crystal & symmetry & method & −ε′/ε″ (633 nm) \\
\hline
InZn9TlTi & Pmn21, no. 31 & ML-DFT (r2SCAN) & 0.29 \\